According to ML-r2SCAN, MnZn4CdSe6 (P3m1) has a mean linear thermal expansion at 300 K of 7 ppm/K.
According to an ML model of a dielectric-dependent hybrid with spin–orbit coupling, BiLuO3/PbZr0.25Ti0.75O3 on Sr0.5Pb0.5ZrO3(001) (remark: this method failed a lab check) has a hole barrier from the first layer into the second of 0.0 eV.
At the ML-r2SCAN level, the neutral iridium vacancy in Ir5Zn3 (Pbam) (Ir-rich chemical potentials) shows a formation energy of 0.7 eV.
At the ML-r²SCAN+D3 level, amorphous germanium-arsenic-tellurium-selenium (19 at.% Ge, 26 at.% As, 19 at.% Te and 36 at.% Se) (remark: a learned potential made the glass) shows an estimated gap without tail states of 1.3 eV.
According to ML-r2SCAN, a ScAl4C4(10-11) slab (P-3m1) has a surface energy of 1.6 J/m².
According to ML-r2SCAN, amorphous Si63La30Sc7 oxynitride with 22% N (remark: a learned potential made the glass) has an estimated gap with tail states of 3.5 eV.
According to ML-r²SCAN with hybrid band edges, amorphous Sr0.6Tm0.4O1.2 on 4H-SiC (remark: a learned potential made the glass; this method failed a lab check; 4f levels left out) has an electron barrier of -0.4 eV.
At the ML-r2SCAN level, a Ca6Mg4Mn5Pt5O30(0 1 0) slab (Pca21) shows a surface energy of 1.5 J/m².